These calculated values have been blurred a little, so none is exact

bixbyite In₂O₃ (#206), V(In)-Mo(In) by approximate HSE06 (remark: the host may rearrange around Mo_In–v_In(+3); v_In(+2) can rearrange into a lower defect; the host may rearrange around v_In(+2)) => binding energy Eb (Fermi level at the host's own trapped hole's level, > 0 is attractive) -0.12 eV
wurtzite GaN (P63mc), Ca on Ga's site next to interstitial Be by approximate HSE06 => binding energy Eb (Fermi level in the middle of the gap, > 0 is attractive) 1.27 eV
monoclinic HfO₂, Cuᵢ-Lu(Hf) by approximate HSE06 => E(-2/0) - E_VBM 5.14 eV
4H-SiC (P63mc), Al on Si's site next to vanadium (V, which isn't a vacancy) on Si's site by approximate HSE06 => binding energy Eb (Al(Si)[-1] + vanadium(Si)[-1] ⇌ (Al(Si)–vanadium(Si))[-2], > 0 is attractive) -0.43 eV